Approximate values from a learned model for possibly hypothetical materials (not calculations)

Calculations on a neutral Zr vacancy in Y7Zr2Cu4 [P2/m] (Zr-rich) with ML-DFT (r2SCAN) yield an E_f of 1.61 eV. With ML-r2SCAN+rVV10, we obtain for a neutral tellurium vacancy defect (Vac_Te) in In2SiTe [I-42d] (Te-rich) an E_f of 2.83 eV. Calculations on a neutral oxygen vacancy defect (Vac_O) in PrY2O3 [P-3m1] (O-rich) with ML-DFT (r2SCAN) yield an E_f of 6.26 eV. With ML-DFT (r2SCAN), we obtain for a neutral nitrogen vacancy defect (Va_N) in Nb3VN4 [P-6m2] (N-rich) an E_f of 3.11 eV.